{"compound": "Rh5Si3(041) surface", "space_group": "Pbam", "method": "ML-r2SCAN", "work function Φ [eV]": 4.83}
{"compound": "Ti12CrPtAu2", "space_group": "I4/mmm", "system": "(110) surface", "method": "ML-r2SCAN", "work function Φ [eV]": 3.80}
{"compound": "Ba2Ca2In2N", "space_group": "I41/amd", "system": "(112) surface", "method": "ML-r2SCAN", "work function Φ [eV]": 2.33}
{"compound": "Ni5AuAl4(110) surface", "space_group": "P4/mmm", "method": "ML-r2SCAN", "work function Φ [eV]": 4.92}